formula & symmetry & system & method & remark & result \\
\hline
Mn4NiRh & P-1 & - & ML-r²SCAN & - & energy of formation -0.25 eV/atom \\
amorphous Ge$_{28}$Te$_{25}$S$_{25}$Se$_{22}$ & - & - & ML-r2SCAN with HSE06's shift & a learned potential made the glass; this method failed a lab check & estimated Tauc gap 1.17 eV \\
bilayer TaAg2S3 & - & - & ML-r2SCAN+rVV10 & this method failed a lab check & work of separation 0.359 J/m² \\
1L ZrS$_{2}$/NbC(100) interface & - & - & ML-r2SCAN+rVV10 & - & unrelaxed work of separation 1.06 J/m² \\
K$_{3}$Ag$_{3}$P$_{2}$ & R$\bar{3}$m, no. 166 & P monovacancy & ML-r2SCAN with HSE06 band edges & further charges may be stable & transition level above valence band (0/-1) 1.88 eV \\
YW$_{3}$ & Immm, no. 71 & - & ML-r2SCAN, quasi-harmonic to first order & - & mean linear thermal expansion at 300 K by r2SCAN 5.5 10⁻⁶/K \\
NaAl4CN3 & P63/mmc & neutral N vacancy, N-rich & ML-r²SCAN & - & defect formation energy 5.09 eV \\
amorphous Sb39As54Se7 & - & - & ML-HSE & a learned potential made the glass & estimated gap without tail states 1.36 eV \\